Estimated by a model fitted to DFT

ML-r2SCAN+rVV10 run on cubic LaSn3 (100) deposited on C15 NdPt2 (111) finished: work of separation = 2.56 J/m²
ML-r2SCAN+rVV10 run on cubic LuRh2 (110) deposited on orthorhombic Rb2ZnCl4 (010) (remark: this method failed a lab check: work of separation) finished: work of separation = 0.82 J/m²
ML-r2SCAN+rVV10 run on C2/m TiO(001) on Fm-3m Rh(111) finished: work of separation = 3.79 J/m²
ML-r2SCAN+rVV10 run on CsCl-type NdZn (100) deposited on cubic NbO (100) finished: work of separation = 2.92 J/m²
ML-r2SCAN+rVV10 run on L12 NbRh3 (111) deposited on monoclinic MoO2 (10-1) finished: work of separation = 2.64 J/m²
ML-r2SCAN+rVV10 run on cubic InSb (110) deposited on monoclinic LaTaO4 (001) finished: work of separation = 0.4 J/m²
ML-r2SCAN+rVV10 run on α-Pt2Si (100) deposited on cubic LaB6 (111) finished: work of separation = 2.09 J/m²
ML-r2SCAN+rVV10 run on orthorhombic FeAl6 (100) deposited on B2 TiRe (110) finished: work of separation = 4.07 J/m²
ML-r2SCAN+rVV10 run on paraelectric BaAl2O4 (0001) deposited on α-B6O (10-11) finished: work of separation = 3.23 J/m²
ML-r2SCAN+rVV10 run on hexagonal AlB2 (10-12) deposited on triclinic In4Sn3O12 (01-1) (remark: this method failed a lab check: work of separation) finished: work of separation = 2.09 J/m²
ML-r2SCAN+rVV10 run on tetragonal Mo5Si3 (100) deposited on rock-salt LuN (100) (remark: this method failed a lab check: work of separation) finished: work of separation = 2.45 J/m²
ML-r2SCAN+rVV10 run on P4/nmm ZrSiSe(001) on I23 Bi12GeO20(100) (remark: this method failed a lab check: work of separation) finished: work of separation = 0.43 J/m²